Rough figures, taken from calculations and perturbed at random

Within approximate HSE06, substitutional scandium on the silicon site paired with substitutional scandium on the silicon site in 4H-SiC is found to have a binding energy (positive if they attract) (between neutral defects) of 0.45 eV.
Interstitial H in monoclinic HfO2 (space group P21/c) was studied in approximate HSE06, where its transition level above valence band (+1/-1) equals 3.97 eV.